compound  symmetry  method  energy of nitrogen adsorption with the revised Perdew–Burke–Ernzerhof (RPBE) functional [eV]
Y<sub>6</sub>PdS<sub>4</sub>(010) slab  No. 63  ML-RPBE  -1.8